LaP(100) (Fm3̄m) deposited on HgCdTe₂(100) (P4̄m2) [zincblende (110)]
functional: ML-r2SCAN+rVV10 with HSE06 band edges
valence offset (film less substrate): 0.22 eV

SrS₂(112) (I4/mcm) deposited on LaYO₃(001) (Pnma)
functional: ML-r2SCAN+rVV10 with HSE06 band edges
valence offset (film less substrate): 1.83 eV

F-43m ZnSe(110) on Ia-3 Gd2O3(110)
functional: ML-r2SCAN+rVV10 with HSE06 band edges
remark: 4f levels left out
valence offset (film less substrate): 1.94 eV

AlSb(110) (F4̄3m) deposited on SrN₂O₆(110) (Pa3̄)
functional: ML-r2SCAN+rVV10 with HSE06 band edges
valence offset (film less substrate): 4.89 eV

CaCrO₄(100) (I4₁/amd) deposited on InP(100) (F4̄3m)
functional: ML-r2SCAN+rVV10 with HSE06 band edges
valence offset (film less substrate): -3.19 eV

YTaO₄(001) (P2/c) deposited on LaVO₄(001) (P2₁/c)
functional: ML-r2SCAN+rVV10 with HSE06 band edges
valence offset (film less substrate): 0.24 eV

I4/mmm K2HgO2(110) on P21/c CaTiSiO5(100)
functional: ML-r2SCAN+rVV10 with HSE06 band edges
valence offset (film less substrate): 1.22 eV

P2/c YTaO4(11-1) on C2/m Ga2O3(100)
functional: ML-r2SCAN+rVV10 with HSE06 band edges
valence offset (film less substrate): 0.02 eV

Sr₃P₂O₈(011̄2) (R3̄m) deposited on CdTe(110) (F4̄3m)
functional: ML-r2SCAN+rVV10 with HSE06 band edges
valence offset (film less substrate): -2.52 eV

BaTiF₆(101̄0) (R3̄m) deposited on KNdS₂(101̄4) (R3̄m)
functional: ML-r2SCAN+rVV10 with HSE06 band edges
remark: 4f levels left out
valence offset (film less substrate): -5.14 eV

AlInN₂(100) (Pmc2₁) [wurtzite (11-20)] deposited on Cu₂CdSnS₄(001) (I4̄2m)
functional: ML-r2SCAN+rVV10 with HSE06 band edges
valence offset (film less substrate): -0.25 eV

ThOTe(001) (P4/nmm) deposited on AlAs(110) (F4̄3m)
functional: ML-r2SCAN+rVV10 with HSE06 band edges
valence offset (film less substrate): 0.05 eV

MoSe₂(0001) (P6₃/mmc) deposited on CsS(010) (Immm)
functional: ML-r2SCAN+rVV10 with HSE06 band edges
valence offset (film less substrate): -0.48 eV

GaAs(110) (F4̄3m) deposited on Ba₂ZnN₂(101) (I4/mmm), lattice match 3
functional: ML-r2SCAN+rVV10 with HSE06 band edges
valence offset (film less substrate): -0.79 eV

CuAlTe₂(001) (I4̄2d) deposited on CdS(100) (F4̄3m)
functional: ML-r2SCAN+rVV10 with HSE06 band edges
valence offset (film less substrate): 1.51 eV

P-4m2 CdZnTe2(100) [zincblende (110)] on I-42d CuInSe2(110)
functional: ML-r2SCAN+rVV10 with HSE06 band edges
valence offset (film less substrate): -0.02 eV